Crystal  Space group  Functional  Remark  ω_max(Γ) [cm⁻¹]
Co6Hg4P3Pd2Au  I4/mmm  ML-DFT (r2SCAN)  without LO-TO splitting  409
Ga2TeS2  I41md  ML-r²SCANh  without LO-TO splitting  391
KRbNi2Ag2F12  P1  ML-r²SCAN+U  without LO-TO splitting  570
K2H2Se  C2/c  ML-DFT (r2SCAN)  without LO-TO splitting  2299
KLaTe4  I4/m  ML-DFT (r2SCAN)  without LO-TO splitting  162
C8H6CuN3  F-43m  ML-r²SCAN+rVV10  without LO-TO splitting  3282
CaAl2SiC3  P-3m1  ML-HSEsol  without LO-TO splitting  852
ZrSn3Se6S2  P6_3mc  ML-DFT (r2SCAN)  without LO-TO splitting  311
ZnGaPO  P3  ML-r²SCAN+rVV10  without LO-TO splitting  547
MgAg2(SeO4)2(OH)2  C2/m  ML-DFT (r2SCAN)  without LO-TO splitting  3506
CsNiO  C2/m  ML-r²SCAN+rVV10  without LO-TO splitting  740
AcPdTe  P213  ML-r²SCAN+rVV10  without LO-TO splitting  145
Ag2GaAlO4  P-3m1  ML-DFT (r2SCAN)  without LO-TO splitting  741
MoO3  R3  ML-r²SCANh  without LO-TO splitting  1046
NiPt2B2  P4/mbm  ML-DFT (r2SCAN)  without LO-TO splitting  674
FeSi8Tc4IrPb  P-3m1  ML-DFT (r2SCAN)  without LO-TO splitting  457
KLiPuS3  Cmcm  ML-DFT (r2SCAN)  without LO-TO splitting  397
Na3InAs2  Ibam  ML-DFT (r2SCAN)  without LO-TO splitting  226
CaTbInHOF5  Pmn2_1  ML-DFT (r2SCAN)  without LO-TO splitting  2293
BiAlF6  R-3  ML-DFT (r2SCAN)  without LO-TO splitting  630
Nd4Cu3Sb11Rh9  Pm  ML-DFT (r2SCAN)  without LO-TO splitting  243
Ra9Sr4Sb6O32  P4_2/m  ML-DFT (r2SCAN)  without LO-TO splitting  788
YHTe  P-6m2  ML-DFT (r2SCAN)  without LO-TO splitting  996
cesium metatantalate  Pbcm  ML-PBE0  without LO-TO splitting  959
BaSrMn2O5  P4/mmm  ML-DFT (r2SCAN)  without LO-TO splitting  577
Co(H2PO2)3  R-3  ML-r²SCAN+rVV10  without LO-TO splitting  2684
AgScHfS4  Imma  ML-DFT (r2SCAN)  without LO-TO splitting  371
K2LaNpTe4  P2/m  ML-r²SCAN+rVV10  without LO-TO splitting  149
Cs3(P12H12)Br  R-3m  ML-DFT (r2SCAN)  without LO-TO splitting  2153
LiSmTiO4  P4/nmm  ML-DFT (r2SCAN)  without LO-TO splitting  858
RbIn3Fe2O8(OH)6  R-3m  ML-DFT (r2SCAN)  without LO-TO splitting  3516
Y6Co16Si7  Fm-3m  ML-DFT (r2SCAN)  without LO-TO splitting  396